Cu2ZrGe2 (No. 139) by ML-DFT (r2SCAN) => elastic constant (C33) 193 GPa
Pt3Be4Mg47Ce12Ca2C2 (No. 8) by ML-DFT (r2SCAN) => elastic constant (C33) 76 GPa
AlSbO3 (No. 160) by ML-DFT (r2SCAN) => elastic constant (C33) 181 GPa
Cu3Y4Te (No. 166) by ML-DFT (r2SCAN) => elastic constant (C33) 107 GPa
BaNi(VO4)2 (C2/m) by ML-r²SCAN+U => elastic constant (C33) 102 GPa
Pt9Cd7F9 (No. 1) by ML-r²SCAN+U => elastic constant (C33) 149 GPa
In4Pd4Sr3 (No. 71) by ML-DFT (r2SCAN) => elastic constant (C33) 100 GPa
Cd2MgSe3 (No. 9) by ML-DFT (r2SCAN) => elastic constant (C33) 77 GPa
Sr3Al3As5 (R-3c) by ML-r²SCAN+rVV10 => elastic constant (C33) 87 GPa
UB2S (Pmma) by ML-DFT (r2SCAN) => elastic constant (C33) 187 GPa
AgZn2Ti3 (No. 164) by ML-DFT (r2SCAN) => elastic constant (C33) 226 GPa
Rh4MgAs3 (No. 139) by ML-DFT (r2SCAN) => elastic constant (C33) 222 GPa
Ga2PtAu3 (No. 123) by ML-DFT (r2SCAN) => elastic constant (C33) 177 GPa
AgMnW2O8 (No. 2) by ML-r²SCAN+U => elastic constant (C33) 117 GPa
GaMgAgTe3 (No. 8) by ML-r²SCAN+rVV10 => elastic constant (C33) 64 GPa
Au12Sn4ZnAl16Ca7 (No. 115) by ML-DFT (r2SCAN) => elastic constant (C33) 124 GPa
In2P (I4/mcm) by ML-DFT (r2SCAN) => elastic constant (C33) 90 GPa
Mg2AgSc3 (No. 164) by ML-DFT (r2SCAN) => elastic constant (C33) 141 GPa
Ag2Ir2LaB (No. 123) by ML-DFT (r2SCAN) => elastic constant (C33) 238 GPa
Ga3MgAu4Sr2 (No. 115) by ML-DFT (r2SCAN) => elastic constant (C33) 95 GPa
IrSn4In4Ho3Ba2 (No. 164) by ML-DFT (r2SCAN) => elastic constant (C33) 84 GPa
MnCo2Te6 (No. 12) by ML-r²SCAN+rVV10 => elastic constant (C33) 80 GPa
Ni2Ca3O4I2 (No. 139) by ML-r²SCAN+rVV10 => elastic constant (C33) 34 GPa
Na2Ba2Si2O7 (P-1) by ML-DFT (r2SCAN) => elastic constant (C33) 118 GPa